These calculated values have been blurred a little, so none is exact

Ca on the Hf site paired with Mg on the Hf site in monoclinic HfO2 was studied in approximate HSE06 (remark: the host may rearrange around Ca_Hf–Mg_Hf(-2); Ca_Hf–Mg_Hf(-4) may not be converged), where its E(-2/-4) − E_VBM equals 2.45 eV.